Calculated results with some random noise added

{"formula": "beta-Ga2O3", "case": "vacancy–S defect pair (v(Ga)–S(O))", "xc": "approximate DFT-HSE06", "remark": "S_O–v_Ga can rearrange into a lower defect; v_Ga can rearrange into a lower defect", "binding energy (positive if they attract) (between neutral defects) [eV]": 4.32}
{"formula": "zinc blende SiGe", "case": "Sn–As defect pair (Sn(Ge)–As(Si)), an ordered alloy", "xc": "approximate DFT-HSE06", "remark": "As_Si–Sn_Ge(+1) can rearrange into a lower defect; Sn_Ge(0) can rearrange into a lower defect", "binding energy (positive if they attract) (As_Si(+1) + Sn_Ge(0) → As_Si–Sn_Ge(+1)) [eV]": -0.26}